Predictions of a model fitted to DFT (not first-principles results)

Ag2BaGeTeS3 [No. 1] / ML-HSE06 / electronic permittivity 6.26
Pb4Dy15S14F25 [No. 144] / ML-r²SCAN / electronic permittivity by r2SCAN 5.01
ScGeF7 [No. 14] / ML-r²SCAN0 / electronic permittivity 2.15
Ti2AlLiO6 [No. 12] / ML-r²SCAN / electronic permittivity by r2SCAN 4.24
Na3Cu3As2 [R-3m] / ML-r²SCAN / electronic permittivity 11.5
Co4GaMg2DyO12 [No. 15] / ML-HSE06 / electronic permittivity 5.43
SrSi4O9 [P321] / ML-HSE06 / electronic permittivity 2.75
CuGeSiO5 [No. 2] / ML-HSE06 / electronic permittivity 3.10
Ca2Ta2O7 (calcium pyrotantalate) [No. 36] / ML-HSE06 / electronic permittivity 3.92
NbTe3P3O16 [C2/m] / ML-r²SCAN / electronic permittivity 3.89
RbPuC2O6 [No. 15] / ML-r²SCAN+U and HSE06 / electronic permittivity 2.73
NbTa3CuNa3O12 [No. 146] / ML-HSE06 / electronic permittivity 4.85
AgC4NH3I [No. 2] / ML-r²SCAN+rVV10 and HSE06 / electronic permittivity 3.74
DySCl [P21/c] / ML-r²SCAN / electronic permittivity 4.67
ZnBa2N2 [No. 139] / ML-r²SCAN / electronic permittivity by r2SCAN 6.38
Ti2(CN2)N2 [P-3m1] / ML-r²SCAN / electronic permittivity 8.1
YCeAsO2 [No. 107] / ML-r²SCAN / electronic permittivity by r2SCAN 17.4
HfMg6O8 [No. 225] / ML-HSE06 / electronic permittivity 3.07
CaB2S4 [No. 9] / ML-r²SCAN / electronic permittivity 4.90
KIrS2O8 [No. 2] / ML-HSE06 / electronic permittivity 2.83
NbKrF7 [No. 14] / ML-HSE06 / electronic permittivity 2.22
AgAc3O6 [No. 10] / ML-HSE06, on the structure from r²SCANh / electronic permittivity in HSE06 4.49
Ag3Na2RbAs2 [No. 166] / ML-r²SCAN and r²SCAN+rVV10 / electronic permittivity 10.5
Nb2Ge3S8 [No. 55] / ML-r²SCAN / electronic permittivity 9.6
In2CdBa3O9 [No. 14] / ML-HSE06 / electronic permittivity 4.36
HfLi2Si2B2O10 [No. 2] / ML-r²SCAN / electronic permittivity by r2SCAN 3.00
Sn4TeSe7O24 [No. 25] / ML-r²SCAN / electronic permittivity 3.47
HfCuF6 [No. 2] / ML-HSE06 / electronic permittivity 2.19
Zn3SrO4 [No. 31] / ML-HSE06 / electronic permittivity 3.56
Ca3NiIrO6 [P21/c] / ML-HSE06 / electronic permittivity 4.77
AcMnTeO6 [Cc] / ML-r²SCAN+U and HSE06 / electronic permittivity 3.79
TiHgK2Te4 [No. 121] / ML-r²SCAN+rVV10 and PBEsol+U / electronic permittivity 9.0